Surrogate-model predictions

h-boron nitride, Si at the B position paired with interstitial F (Si_B–F_i) by ML-estimated HSE06 hybrid DFT (remark: shallow levels aren't counted) -> (0/2−) thermodynamic transition level above the valence band edge 4.78 eV
β-silicon nitride, Li at the Si position paired with S at the N position (Li_Si–S_N) by estimated HSE06 hybrid DFT -> complex binding energy (energy released on pairing) for Fermi energy at mid-gap 3.09 eV
tetragonal rutile tin dioxide, C at the O position paired with Mg at the Sn position (C_O–Mg_Sn) by ML-predicted HSE06 hybrid DFT -> complex binding energy (energy released on pairing) for (C_O–Mg_Sn)⁴⁺ from C_O⁶⁺ + Mg_Sn²⁻ 5.44 eV
ZrO2 (P21/c), S migration by the interstitial mechanism, monoclinic, charge 0 by ML-r2SCAN meta-GGA -> migration barrier 1.88 eV
ordered Hf0.5Zr0.5O2 (Pc), La at the Zr position paired with Si at the O position (La_Zr–Si_O), long-range-ordered alloy by ML-predicted HSE06 hybrid DFT (remark: shallow levels aren't counted) -> (−/2−) thermodynamic transition level above the valence band edge 3.81 eV
tetragonal strontium titanate (I4/mcm), La at the Ti position paired with interstitial Cl (La_Ti–Cl_i) by surrogate HSE06 hybrid DFT (remark: shallow levels aren't counted) -> (+/0) thermodynamic transition level above the valence band edge 0.72 eV
anatase (titanium dioxide), Al at the Ti position paired with W at the Ti position (Al_Ti–W_Ti) by ML-predicted HSE06 hybrid DFT -> complex binding energy (energy released on pairing) for Fermi level at the host's own trapped hole's level 0.04 eV
2H-molybdenum disulfide (P63/mmc), B at the Mo position paired with Mg at the Mo position (B_Mo–Mg_Mo) by ML-estimated HSE06 hybrid DFT (remark: shallow levels aren't counted) -> (2−/3−) thermodynamic transition level above the valence band edge 1.12 eV